Formula  Space group  Functional  Longitudinal wave velocity [km s⁻¹]
LiAlIn3B8  #2  ML-DFT (r2SCAN)  6.28